# ML estimates for real and hypothetical materials

SiAs$_{2}$Se$_{5}$ [P2$_{1}$/c] was studied in ML-r2SCAN, where its r2SCAN high-frequency relative permittivity equals 6.67.
Cs$_{2}$RbVF$_{6}$ [R$\bar{3}$m] was studied in ML-r2SCAN+U and HSE06, where its ε$_{∞}$ equals 2.20.